Formula	Method	Interface dipole barrier [eV]
Ti3Al(0001) on a ZrSiO4(110) substrate	ML-r2SCAN+rVV10	0.19